compound, symmetry, system, functional, remark, result
"CdSe(10-10) [P63mc] grown on SnO2(100) [P42/mnm], coincidence cell 2", -, -, ML-r2SCAN+rVV10 with HSE06 band edges, -, valence offset (film less substrate) 2.4 eV
Na3Ba3Pd2, P-62m, -, ML-r2SCAN meta-GGA, -, predicted band gap 0.0 eV
CsW2O6F, C2, -, ML-r2SCAN and r2SCAN+rVV10, -, static dielectric constant 15
Ca9B5H9N8, R32, -, ML-r2SCAN+rVV10, -, predicted band gap 3.4 eV
Cu(111) on top of corundum-type Ga2O3(01−12), -, -, ML-r2SCAN+rVV10 with HSE06 band edges, -, electron barrier 1.4 eV
Ga2Si, R-3m, -, ML-r2SCAN meta-GGA, -, shear modulus 38 GPa
KCo2Te2, Cmmm, (120)-oriented surface, ML-r2SCAN meta-GGA, -, surface energy 0.3 J/m2
Sn2LiPdF6, P1, -, ML-r2SCAN meta-GGA, -, formation energy -2.3 eV/atom
"In3Ti/Al2O3 gate stack, with 2 interfacial O atoms per nm²", -, -, ML-r2SCAN meta-GGA, a learned potential made the glass, unrelaxed work of separation 1.4 J/m²
K3BiSe4, Pnma, -, "ML-r2SCAN+rVV10, without spin-orbit coupling, over all directions", -, electron effective mass 0.7 m_e
Si13NiRhAu, C2/m, -, ML-r2SCAN meta-GGA, -, plasma frequency 2.3 eV
ordered CuW0.5Mo0.5O4, P1, -, ML-r2SCAN meta-GGA, without LO-TO splitting, highest zone-center phonon 957 cm-1